These calculated values have been blurred a little, so none is exact

Compound, Symmetry, Case, Functional, Remark, Result
bixbyite In2O3, -, nearest-neighbour configuration of Ge on the In sublattice and Mo on the In sublattice, approximate HSE06, -, binding energy (positive if they attract) (Ge_In(+1) + Mo_In(+2) → Ge_In–Mo_In(+3)) -0.68 eV
monoclinic HfO2, -, Ba occupying one Hf site in the first coordination shell of the Nb-on-Hf substitution, approximate HSE06, -, binding energy for Ba_Hf(-2) + Nb_Hf(0) → Ba_Hf–Nb_Hf(-2) -0.08 eV
HfZrO4, Pc, "Sc at a Hf site paired with W substituting for Hf, an ordered alloy", approximate HSE06, some electrons of Sc_Hf–W_Hf(-4) may be the host's own; some electrons of W_Hf(-3) may be the host's own, binding energy (positive if they attract) (Sc_Hf(-1) + W_Hf(-3) → Sc_Hf–W_Hf(-4)) -0.49 eV